According to ML-HSE06 hybrid DFT, RaHg$_{2}$CdTe$_{4}$ in No. 121 has a predicted smallest direct gap including spin–orbit coupling (SOC) of 0.73 eV. According to ML-r2SCAN meta-GGA, BaPdF6 in R-3m has a predicted smallest direct gap including spin–orbit coupling (SOC) of 2.55 eV. At the ML-r²SCAN+rVV10 level, SSnAsSe3 in P-1 shows a predicted smallest direct gap including spin–orbit coupling (SOC) of 1.06 eV. At the ML-HSE06 hybrid DFT level, Ca$_{2}$Mg$_{2}$GeSi in No. 99 shows a predicted smallest direct gap including spin–orbit coupling (SOC) of 0.43 eV. According to ML-HSE06 hybrid DFT, BaYb(CN$_{2}$)Cl$_{2}$ in No. 8 has a predicted smallest direct gap including spin–orbit coupling (SOC) of 2.29 eV. At the ML-r²SCAN+rVV10 level, Cs2NaTl3Cl6 in Pnma shows a predicted smallest direct gap including spin–orbit coupling (SOC) of 3.35 eV. At the ML-GW (G₀W₀@r²SCAN) level, ScBiO$_{4}$ in No. 13 shows a predicted smallest direct gap including spin–orbit coupling (SOC) of 2.76 eV. At the ML-GW (G₀W₀@r²SCAN) level, GaMoN3 in P21/m shows a predicted smallest direct gap including spin–orbit coupling (SOC) of 2.14 eV.